{"compound": "HfGe2(010)/CaGeN2(110), lattice match 2", "method": "ML-r2SCAN+rVV10 with HSE06 band edges", "remark": "this method failed a lab check", "Ec − EF at the interface [eV]": 1.76}
{"compound": "cubic ZnS(110)/GaAs(110) junction", "method": "ML-r2SCAN+rVV10 with HSE06 band edges", "barrier height for holes going from ZnS to GaAs [eV]": -1.57}
{"compound": "InNb6W", "space_group": "Pm-3", "method": "ML-r²SCAN", "modulus of rigidity (G) [GPa]": 77}
{"compound": "CdSeTeZn", "space_group": "R3m", "method": "ML-r2SCAN and r2SCAN+rVV10", "low-frequency dielectric constant": 10.1}
{"compound": "Ba6Cd3Sb9As", "space_group": "Ibam", "method": "ML-r2SCAN+rVV10", "formation energy per atom [eV/atom]": -0.91}
{"compound": "Si/a-Nd0.8Zr0.2O1.6 interface", "method": "ML-r2SCAN with hybrid band edges", "remark": "a learned potential made the glass; this method failed a lab check; 4f levels left out", "barrier height for electrons going from Si to Nd0.8Zr0.2O1.6 [eV]": 1.72}
{"compound": "amorphous Ba0.8Fe0.2O1 on 4H-SiC", "method": "ML-r2SCAN with hybrid band edges", "remark": "a learned potential made the glass; this method failed a lab check", "barrier height for electrons going from 4H-SiC to Ba0.8Fe0.2O1 [eV]": -0.30}
{"compound": "F3LiOTi", "space_group": "Cmc21", "method": "ML-r2SCANh", "high-frequency dielectric constant ε∞": 2.78}
{"compound": "CNbPSc", "space_group": "P-3m1", "method": "ML-r²SCAN", "predicted band gap [eV]": 0.00}
{"compound": "Cl6Cs2IrK", "space_group": "Fm-3m", "method": "ML-r2SCAN+rVV10", "formation energy per atom [eV/atom]": -1.76}
{"compound": "Mg6S6V7", "space_group": "Pca21", "method": "ML-HSE", "predicted band gap [eV]": 0.00}
{"compound": "Ni5O3", "space_group": "Cmmm", "system": "neutral Ni vacancy (V_Ni), in the nickel-rich limit", "method": "ML-r²SCAN", "defect formation energy [eV]": -0.02}
{"compound": "Al4F7O", "space_group": "Cmc21", "method": "ML-HSE", "predicted band gap [eV]": 3.31}
{"compound": "Sn0.42Zn0.35Ge0.15Al0.08O1.61 glass", "method": "ML-r2SCAN with HSE06's shift", "remark": "a learned potential made the glass; this method failed a lab check", "predicted E_Tauc [eV]": 2.56}
{"compound": "As2Cu3O16P2Sr3", "space_group": "P21/c", "method": "ML-r²SCAN", "high-frequency dielectric constant ε∞": 3.40}
{"compound": "bilayer WAg2Se4", "method": "ML-r2SCAN+rVV10", "remark": "this method failed a lab check", "reversible work of separation per unit interface area [J/m2]": 0.280}
{"compound": "BaSnO3/Ba0.5Sr0.5Zr0.75Sn0.25O3 on NdScO3(001)", "method": "an ML model of a dielectric-dependent hybrid + spin-orbit coupling", "remark": "this method failed a lab check", "barrier height for holes going from BaSnO3 to Ba0.5Sr0.5Zr0.75Sn0.25O3 [eV]": -0.08}
{"compound": "In0.125Al0.25Ga0.625Sb–AlSb heterointerface on InAs(110)", "method": "ML-HSE06 + spin-orbit coupling", "remark": "this method failed a lab check", "barrier height for electrons going from In0.125Al0.25Ga0.625Sb to AlSb [eV]": 0.17}
{"compound": "Ge2La6NbSi2Zr", "space_group": "P3m1", "method": "ML-r²SCAN", "plasma frequency [eV]": 1.86}
{"compound": "Al2Bi2Ga2O9Se3Y2", "space_group": "Cmcm", "system": "Ga and Al on each other's sites, charge: 0", "method": "ML-r²SCAN", "close anti-site pair energy [eV]": 0.15}
{"compound": "HfMo2O8", "space_group": "Pban", "method": "ML-r2SCAN+U", "conduction-band effective mass [mₑ]": 1.18}
{"compound": "(10-10)-oriented Bi2IrPt7Sb6 surface", "space_group": "P-3m1", "method": "ML-RPBE", "E_ads(H) from RPBE [eV]": -0.30}
{"compound": "AlCuHg2Se4", "space_group": "I-4", "system": "substitutional Sb on the Al site (Sb_Al)", "method": "ML-HSE", "remark": "further charges may be stable", "(0/+) thermodynamic transition level above the valence band edge [eV]": 0.77}
{"compound": "(331)-oriented CrZn surface", "space_group": "Fd-3m", "method": "ML-r²SCAN", "workfunction [eV]": 4.21}
{"compound": "CuPdRhSc", "space_group": "P42/nmc", "method": "ML-r²SCAN", "bulk elastic modulus [GPa]": 163}
{"compound": "As2PtY2", "space_group": "Pc", "method": "ML-r²SCAN", "formation energy per atom [eV/atom]": -1.46}
{"compound": "β-In0.5Al1.5O3–β-Al0.75In0.5Ga0.75O3 heterointerface on β-Al1.5In0.5O3(−201)", "method": "an ML model of a dielectric-dependent hybrid + spin-orbit coupling", "remark": "this method failed a lab check", "barrier height for holes going from β-Al1.5In0.5O3 to β-Al0.75In0.5Ga0.75O3 [eV]": -0.37}
{"compound": "La2Y2Bi3S", "space_group": "P2/m", "method": "ML-r²SCAN", "predicted band gap [eV]": 0.00}
{"compound": "Nb2O5", "space_group": "P42/mnm", "method": "ML-HSE", "predicted band gap [eV]": 3.21}
{"compound": "Si0.53Y0.29Ta0.18O1.945 glass", "method": "ML-HSE", "remark": "a learned potential made the glass", "predicted Eg including tail states [eV]": 5.29}
{"compound": "P56Se18W26 glass", "method": "ML-r2SCAN+rVV10", "remark": "a learned potential made the glass", "mass density ρm [g/cm³]": 6.74}
{"compound": "Cs3KSi8Ni2Ir6", "space_group": "I4/mmm", "method": "ML-r²SCAN", "plasma frequency [eV]": 2.75}